ordered Mg₀.₈Zn₀.₂O (#36) by ML-r2SCAN+rVV10 → shear modulus 51 GPa
Ca₀.₅Pb₀.₅Zr₀.₇₅Sn₀.₂₅O₃–Sr₀.₅Ba₀.₅HfO₃ heterointerface grown on PbZrO₃(001) by an ML model of a dielectric-dependent hybrid+SOC (remark: this method failed a lab check) → hole barrier from the first layer into the second 1.31 eV